Rough figures, taken from calculations and perturbed at random

{"compound": "α-quartz SiO2", "space_group": "P3_221, #154", "system": "defect pair of a B-on-Si substitution and a F-on-O substitution", "method": "approximate DFT-HSE06", "pairing energy (isolated defects minus complex) for (B_Si–F_O)^0 formed from B_Si^- + F_O^+ [eV]": 3.29}
{"compound": "HfO2", "space_group": "Pca21", "system": "vacancy of Hf next to interstitial H", "method": "approximate DFT-HSE06", "remark": "v_Hf–H_i(-5) may not be converged; v_Hf(-4) may not be converged; v_Hf can rearrange into a lower defect", "pairing energy (isolated defects minus complex) for (V_Hf–H_i)^5- formed from V_Hf^4- + H_i^- [eV]": 0.72}
{"compound": "α-Al2O3", "space_group": "R-3c", "system": "C on Al's site next to Hf on Al's site", "method": "approximate DFT-HSE06", "remark": "C_Al–Hf_Al(0) has rearranged away from the named sites", "pairing energy (isolated defects minus complex) for (C_Al–Hf_Al)^0 formed from C_Al^- + Hf_Al^+ [eV]": 2.15}
{"compound": "GaN", "system": "defect pair of a Be-on-Ga substitution and a Mn-on-Ga substitution", "method": "approximate DFT-HSE06", "pairing energy (isolated defects minus complex) for (Be_Ga–Mn_Ga)^0 formed from Be_Ga^- + Mn_Ga^+ [eV]": 0.68}
{"compound": "4H-SiC", "space_group": "P63mc", "system": "Ti on Si's site next to interstitial H", "method": "approximate DFT-HSE06", "pairing energy (isolated defects minus complex) for neutral defects [eV]": 1.3}
{"compound": "baddeleyite (ZrO2)", "system": "defect pair of a Ga-on-Zr substitution and a Si-on-Zr substitution", "method": "approximate DFT-HSE06", "remark": "the host may rearrange around Ga_Zr–Si_Zr(+2); the host may rearrange around Ga_Zr(+1)", "pairing energy (isolated defects minus complex) for (Ga_Zr–Si_Zr)^2+ formed from Ga_Zr^+ + Si_Zr^+ [eV]": 0.49}
{"compound": "monoclinic Ga2O3", "system": "defect pair of a Fe-on-Ga substitution and a Zr-on-Ga substitution", "method": "approximate DFT-HSE06", "pairing energy (isolated defects minus complex) for Fermi level at the conduction band minimum [eV]": 0.68}
{"compound": "HfZrO4", "space_group": "Pc, #7", "system": "defect pair of a Sc-on-Hf substitution and a W-on-Hf substitution, an ordered alloy", "method": "approximate DFT-HSE06", "pairing energy (isolated defects minus complex) for (Sc_Hf–W_Hf)^+ formed from Sc_Hf^- + W_Hf^2+ [eV]": 0.71}
{"compound": "Si", "system": "defect pair of substitutional Zn and a C interstitial defect", "method": "approximate DFT-HSE06", "remark": "Zn_Si–C_i(+1) can rearrange into a lower defect; Zn_Si–C_i(+1) has rearranged away from the named sites; the host may rearrange around Zn_Si–C_i(+1); Zn_Si–C_i can rearrange into a lower defect", "pairing energy (isolated defects minus complex) for (Zn_Si–C_i)^+ formed from Zn_Si^0 + C_i^+ [eV]": 1.57}
{"compound": "AlN", "system": "defect pair of a Ga-on-Al substitution and a Li-on-Al substitution", "method": "approximate DFT-HSE06", "pairing energy (isolated defects minus complex) for Fermi level at the valence band maximum [eV]": -0.1}